Cs2InAgF6 in No. 139; ML-r2SCAN+U and HSE06; electronic permittivity 2.4
InAsP (43.75% P)/Zn0.9375Mg0.0625S0.3125Se0.6875 on InP(001); ML-HSE06 with spin–orbit coupling (remark: this method failed a lab check); electron barrier from the first layer into the second 0.6 eV